Q: What does ML-r²SCAN+rVV10 shifted to the HSE06 gap give for RbNbSe2 [P63/mmc]?
A: The double refraction for 589 nm light is 1.4.